Estimated by a model fitted to DFT

| Compound | Space group | System | Method | Remark | Result |
|---|---|---|---|---|---|
| tetragonal strontium titanate | No. 140 | C atom occupying a Ti lattice site next to an Al atom occupying a Ti lattice site | ML-estimated HSE06 hybrid DFT | shallow levels aren't counted | trap level Et − Ev (+1/0) 0.52 eV |
| ordered Hf0.5Zr0.5O2 | No. 7 | Ta atom occupying a Hf lattice site next to a Ta atom occupying a Hf lattice site, compositionally ordered alloy | ML-HSE06 hybrid DFT | shallow levels aren't counted | trap level Et − Ev (-4/-6) 5.55 eV |
| 2H-molybdenum disulfide | - | Si atom occupying a Mo lattice site next to a Mg atom occupying a Mo lattice site | surrogate HSE06 hybrid DFT | shallow levels aren't counted | trap level Et − Ev (-1/-2) 0.58 eV |
| bixbyite indium oxide | No. 206 | antisite O on the In sublattice next to a Be atom occupying an In lattice site | ML-estimated HSE06 hybrid DFT | shallow levels aren't counted | trap level Et − Ev (+3/+2) 0.46 eV |
| alpha-alumina | No. 167 | interstitial Cr next to an Al monovacancy | estimated HSE06 hybrid DFT | shallow levels aren't counted | trap level Et − Ev (0/-1) 2.14 eV |
| diamond-cubic germanium | - | interstitial Na next to the vacancy | estimated HSE06 hybrid DFT | shallow levels aren't counted | trap level Et − Ev (-2/-3) 0.46 eV |
| wurtzite AlN | P63mc | P on N's site next to S on N's site | ML-HSE06 hybrid DFT | shallow levels aren't counted | trap level Et − Ev (+3/+2) 0.22 eV |
| wurtzite gallium nitride | - | interstitial Be next to a Zr atom occupying a Ga lattice site | estimated HSE06 hybrid DFT | shallow levels aren't counted | trap level Et − Ev (+3/+1) 2.81 eV |
| alpha-quartz silica | - | O monovacancy next to a P atom occupying an O lattice site | estimated HSE06 hybrid DFT | shallow levels aren't counted | trap level Et − Ev (+3/+2) 0.49 eV |
| 4H-silicon carbide | - | Ti atom occupying a Si lattice site next to a Bi atom occupying a Si lattice site | ML-HSE06 hybrid DFT | shallow levels aren't counted | trap level Et − Ev (+1/-1) 2.33 eV |
| beta-silicon nitride | - | interstitial Be next to an In atom occupying a Si lattice site | estimated HSE06 hybrid DFT | shallow levels aren't counted | trap level Et − Ev (+1/-1) 4.02 eV |
| InGaZnO4 | P2/m | Sb on In's site next to interstitial Cr, an ordered alloy | estimated HSE06 hybrid DFT | shallow levels aren't counted | trap level Et − Ev (+4/+3) 1.37 eV |